# Properties predicted by machine learning (not simulated directly)

Al1 As1 O6 Pb1 (P-31c) by ML-r²SCAN -> mdh* 11.5 m0
Al8CON6 (R3m) by ML-r²SCAN -> mdh* 4.6 m0
Bi1 Ca2 O6 Sb1 (Fm-3m) by ML-r²SCAN -> mdh* 2.81 m0
Gd1 O9 Te1 Y3 (P6_3) by ML-r²SCAN -> mdh* 7.6 m0
Ra1 S1 Sr1 Te1 (R3m) by ML-r2SCAN+rVV10 -> mdh* 1.31 m0
C10H12BrSbO6S (P1) by ML-r2SCAN+rVV10 -> mdh* 9.4 m0
S3 Sb2 (P2_1/c) by ML-r2SCAN+rVV10 -> mdh* 1.79 m0
Ac3 Ag4 As1 S8 (R-3m) by ML-r²SCAN -> mdh* 1.47 m0
Au1 K5 S2 Te1 (Cc) by ML-r2SCAN+rVV10 -> mdh* 6.2 m0
Rb2UGe3BiS10 (P2/m) by ML-r2SCAN+rVV10 -> mdh* 13.7 m0
F12 Li1 Mg4 Na3 (C2) by ML-r2SCAN+rVV10 -> mdh* 17.0 m0
Ca1 Cd2 Cs3 F11 Pt1 (P2_1/c) by ML-r²SCAN -> mdh* 15.3 m0